# Surrogate-model predictions for real and hypothetical materials

With ML-GW (G0W0@HSE06), we obtain for Cs2Ca3Br8 in C2/m a predicted Eg of 7.9 eV.